ML estimates for known or invented materials (not first-principles results)

1. Ga4As3P (space group P-43m), Ni on Ga's site: ML-DD-RSH-CAM (remark: further charges may be stable) (0/-) thermodynamic transition level above the valence band edge 0.24 eV
2. V2RuIr5 (space group Amm2): ML-r2SCAN meta-GGA modulus of rigidity 197 GPa
3. orthorhombic Ba$_{3}$B$_{2}$PtO$_{7}$ (space group Pbcn, no. 60), Ba interstitial: ML-HSE06 hybrid DFT (remark: further charges may be stable) (+/0) thermodynamic transition level above the valence band edge 2.56 eV
4. CuZn2InS4 (space group Pmn21), Cu vacancy: ML-DD-RSH-CAM (remark: further charges may be stable) (0/-) thermodynamic transition level above the valence band edge 0.47 eV